Estimated by a model fitted to DFT

* β-gallium oxide (C2/m), Ag at the Ga position complexed with Sc at the Ga position: estimated HSE06 (remark: shallow levels aren't counted) transition level ε(0/1-) measured from the VBM 1.52 eV